Surrogate-model predictions

## 4H-SiC, Mg substituting for C and interstitial N on neighbouring sites
estimated HSE06 results
charge-conserving binding energy for Mg_C(+1) + N_i(+1) → Mg_C–N_i(+2): 2.06 eV